Estimated by a model fitted to DFT

Compound & Symmetry & System & Functional & Remark & Result \\
\hline
cubic diamond (C) & - & complex of a Ga_C substitution and an O_C substitution & ML-estimated HSE06 & shallow levels aren't counted & 0/-1 level relative to the VBM 3.05 eV \\
BN & F-43m & Sn_B substitution next to interstitial nickel & ML-HSE06 & shallow levels aren't counted & transition level above valence band (0/-1) 4.51 eV \\
rhombohedral LaAlO3 & - & Mn interstitial adjacent to the La interstitial & ML-HSE06 & - & energy gain upon La_i(+3) + Mn_i(+2) → La_i–Mn_i(+5) -0.64 eV \\
zinc-blende GaSb & - & As on Sb's site next to Be on Ga's site & ML-estimated HSE06 & - & binding energy (Fermi level at the valence band's top) -0.03 eV \\